Estimates for ideal, clean interfaces

surrogate r2SCAN+rVV10 run on I4/mmm Pt2Si(112) grown on R-3m Bi(0001) finished: work of interfacial separation = 1.19 J/m2
surrogate r2SCAN+rVV10 run on Pa-3 PtAs2(100) on F-43m TiNiSn(110) finished: work of interfacial separation = 2.6 J/m2
surrogate r2SCAN+rVV10 run on Pm-3m BaNbO3(100) grown on P42/mnm CrO2(100) finished: work of interfacial separation = 2.28 J/m2
surrogate r2SCAN+rVV10 run on R-3c InF3(0001) grown on R-3c GaF3(0001) finished: work of interfacial separation = 1.72 J/m2